Formula & Symmetry & Functional & Electron effective mass [m_e] \\
\hline
triclinic C₁₈H₂₆CuNb₄O₈Se₂ & P-1 & ML-r2SCAN+rVV10 & 20.2 \\